These calculated values have been blurred a little, so none is exact

Crystal  Symmetry  Case  Method  Remark  Result
4H-SiC  -  carbon interstitial paired with an extra, interstitial carbon atom  approximate HSE06  -  association energy for C_i(0) + C_i(+1) → C_i–C_i(+1) 4.91 eV
SiO2  P3221  interstitially diffusing Sb [-1], α-quartz  approximate r2SCAN  r2SCAN's barrier changed by +0.34 eV from the smaller supercell to the larger, so it may not be converged in the cell's size; The lowest form's or the saddle's largest moves, in the smaller cell and then in HSE06, add up to over 0.8 Å, so HSE06's value is less sure  migration enthalpy (along [0 0 1]) 0.83 eV
polar orthorhombic HfO2  Pca21  C-on-O substitution immediately neighbouring the Sr-on-Hf substitution  approximate HSE06  -  thermodynamic charge transition level (-3/-4) from the valence band 4.51 eV
HfZrO4  Pc  C_O substitution paired with a La atom occupying a Hf site, an ordered alloy  approximate HSE06  the host may rearrange around C_O–La_Hf(+5); C_O–La_Hf(+5) may not be converged; the host may rearrange around C_O(+6); C_O(+6) may not be converged  binding energy (positive if they attract) (C_O(+6) + La_Hf(-1) → C_O–La_Hf(+5)) 2.09 eV
monoclinic ZrO2  -  Cl on O's site next to Sc on Zr's site  approximate HSE06  -  0/-1 transition level relative to the CBM (downward) -0.3 eV
β-Ga2O3  -  C_int, q = +4  approximate r2SCAN  -  activation energy for migration (along [0 1 0]) 1.26 eV
HfSiO4  I41/amd  Ga_int(+3), zircon-type  approximate r2SCAN  -  migration barrier (along [0 0 1]) 0.31 eV
α-Al2O3  R-3c  nearest-neighbor pair of a Cu_i interstitial and C at an O site  approximate HSE06  C_O–Cu_i(+7) may not be converged; C_O–Cu_i(+5) can rearrange into a lower defect; C_O–Cu_i(+5) may not be converged; the host may rearrange around C_O–Cu_i(+5); the host may rearrange around C_O–Cu_i(+7); a level of C_O–Cu_i may be missing  +7/+5 level relative to the VBM 0.5 eV